Estimates for ideal, clean interfaces

[ML-estimated r2SCAN+rVV10] Ru2Si(001) on a LaRhO3(100) substrate (remark: this method failed a lab check: work of separation): work of separation = 3.4 J/m²
[ML-estimated r2SCAN+rVV10] PdSi(011) on a BiGaO3(001) substrate (remark: this method failed a lab check: work of separation): work of separation = 1.5 J/m²
[ML-estimated r2SCAN+rVV10] NdGa2(0001) on a NiGe(001) substrate: work of separation = 2.7 J/m²
[ML-estimated r2SCAN+rVV10] body-centered cubic W(100) on a CuAlS2(101) substrate (remark: this method failed a lab check: work of separation): work of separation = 2.8 J/m²
[ML-estimated r2SCAN+rVV10] Fd-3m HfW2(110) on Fm-3m HfB12(100): work of separation = 5.8 J/m²
[ML-estimated r2SCAN+rVV10] ScPt(110) on a NiGe(001) substrate: work of separation = 2.6 J/m²
[ML-estimated r2SCAN+rVV10] Pm-3n Nb3Ge(100) on Pm-3n V3Sb(111): work of separation = 4.4 J/m²
[ML-estimated r2SCAN+rVV10] Ta3Al2C(100) on a β-Co(100) substrate: work of separation = 4.5 J/m²
[ML-estimated r2SCAN+rVV10] PtTe(0001) on an Ac2O3(0001) substrate (remark: this method failed a lab check: work of separation): work of separation = 1.2 J/m²
[ML-estimated r2SCAN+rVV10] P6/mmm MgB2(0001) on P-31m Ta2N(0001): work of separation = 8.9 J/m²
[ML-estimated r2SCAN+rVV10] Zr5Al3C(10-10) on an AuSn(10-10) substrate: work of separation = 2.9 J/m²
[ML-estimated r2SCAN+rVV10] NiSi(001) on a LiPb(11-20) substrate: work of separation = 1.5 J/m²
[ML-estimated r2SCAN+rVV10] Mo(110)/CoO-terminated PtCoO2(01−11) interface (remark: this method has passed no lab check, and failed one on pairs that react): work of separation = 3.7 J/m²
[ML-estimated r2SCAN+rVV10] TiTe2(0001) on a TaIrTe4(001) substrate: work of separation = 0.3 J/m²
[ML-estimated r2SCAN+rVV10] La(001)/NbC(001) interface (remark: this method has passed no lab check, and failed one on pairs that react): work of separation = 2.2 J/m²
[ML-estimated r2SCAN+rVV10] FeSn(20-21) on a MgTiO3(01-12) substrate (remark: this method failed a lab check: work of separation): work of separation = 1.1 J/m²